Estimated by a model fitted to DFT

crystal, space group, system, functional, result
c-BN, -, Cl_N-Cl_N complex, ML-estimated HSE06, binding energy of the complex formed via Cl_N(+2) + Cl_N(+2) → Cl_N–Cl_N(+4) -2.33 eV
zinc-blende GaAs, -, single Zn atom replacing Ga and Mn at a site normally held by Ga on neighbouring sites, estimated HSE06, "energy lowering upon pairing, Mn_Ga(0) + Zn_Ga(-1) → Mn_Ga–Zn_Ga(-1) 0.06 eV"
silicon, -, Zn substituting for Si next to a Fe_i interstitial, estimated HSE06, binding energy evaluated at mid-gap 1.3 eV
beta-Ga2O3, C2/m, In substituting for Ga and Cd occupying one Ga site on neighbouring sites, ML-HSE06, "complex binding energy, Cd_Ga(0) + In_Ga(0) → Cd_Ga–In_Ga(0) 0.01 eV"
hexagonal La2O3, -, Al on La's site next to Zn on La's site, estimated HSE06, complex binding energy for total charge 0 0.33 eV
wurtzite AlN, P63mc, P replacing an Al atom paired with a missing N atom, surrogate HSE06, binding energy (positive if they attract) (P_Al(+2) + v_N(0) → P_Al–v_N(+2)) 0.98 eV
cubic ZnS, -, F on the S site paired with a Lu atom occupying a Zn site, ML-predicted HSE06, stabilization energy of the pair in F_S(-1) + Lu_Zn(-1) → F_S–Lu_Zn(-2) 1.31 eV
m-ZrO2, -, Sb_Zr-Te_O complex, ML-HSE06, fixed-charge binding energy (q = +7) -0.99 eV
bixbyite In2O3, -, nearest-neighbour configuration of Nb substituting for In and the O_i defect, ML-predicted HSE06, fixed-charge binding energy (q = +2) 0.63 eV
3C-SiC, F-43m, V_C defect in the first coordination shell of the P-on-C substitution, estimated HSE06, binding energy (positive if they attract) (P_C(+1) + v_C(0) → P_C–v_C(+1)) 0.77 eV
m-HfO2, -, W_Hf-Li_i complex, estimated HSE06, binding energy with pair and constituents neutral 1.06 eV
beta-Si3N4, -, one S atom in place of a host N atom as a nearest neighbour of the Sn-on-Si substitution, ML-predicted HSE06, binding energy (positive if they attract) (S_N(-1) + Sn_Si(-2) → S_N–Sn_Si(-3)) 0.37 eV
rutile GeO2, -, P_O substitutional defect adjacent to Cl at a site normally held by O, ML-predicted HSE06, complex binding energy for total charge 0 0.63 eV
wurtzite GaN, -, tungsten replacing a gallium atom beside silver on the gallium site, ML-estimated HSE06, "energy lowering upon pairing, Ag_Ga(-2) + W_Ga(+2) → Ag_Ga–W_Ga(0) 2.02 eV"
HfZrO4, Pc, "Sb on Zr's site next to W on Hf's site, an ordered alloy", surrogate HSE06, binding energy in the neutral charge state 0.26 eV
HfSiO4, I41/amd, complex of substitutional antimony on the silicon sublattice and the silicon vacancy, estimated HSE06, binding energy at E_F = the valence band's top -0.1 eV